# Machine-learning estimates (not first-principles results)

## BeSiN2 in R-3m, N vacancy, in the growth that favours it most
ML-r²SCAN with HSE06 band edges results
remark: further charges may be stable
defect formation enthalpy with the Fermi energy at midgap: 2.04 eV

## film of Ca5Sb3 on BP(001)
ML-DFT (r2SCAN) results
energy per unit interface area: 0.49 J/m2

## Sr3B2S6 in C2/c, N on S's site
ML-r²SCAN with HSE06 band edges results
remark: further charges may be stable
(0/+) level relative to the valence band maximum: 0.87 eV

## (100)-oriented CuO surface in Fm-3m
ML-DFT (r2SCAN) results
ionization potential: 5.04 eV